Compound, Symmetry, Case, Functional, Remark, Result
monoclinic BiSb7Te12, "C2/m, monoclinic", N atom occupying a Te lattice site, ML-hybrid DFT (HSE06), further charges may be stable, (−1/0) defect level above the top of the valence band 0.00 eV
tetragonal CoNi2Ir4Cu, "P4mm, tetragonal", -, ML-DFT (r2SCAN), -, G 139 GPa